Learned estimates of DFT results for real and hypothetical materials (not first-principles results)

Calculations on CdSe (110) (F-43m) covered by Ta5B6 (111) (Cmmm) with ML-r2SCAN+rVV10 (remark: this method failed a lab check) yield a work of separation of 1.46 J/m².
With ML-r2SCAN+rVV10 with HSE06 band edges, we obtain for O on the S site in In5Cu4SbS11 (P1, no. 1) (optimal growth conditions for forming the defect) (remark: further charges may be stable) a formation energy with Fermi level in mid gap of 0.62 eV.